Learned estimates of DFT results for possibly hypothetical materials:

MgTiN2 (P3m1) was studied in ML-r2SCAN, where its static permittivity equals 132.
Pm-3m VIr3(100) on P-3m1 HfS2(0001) was studied in ML-r²SCAN+rVV10 with HSE06 band edges (remark: this method failed a lab check), where its electron barrier equals 0.26 eV.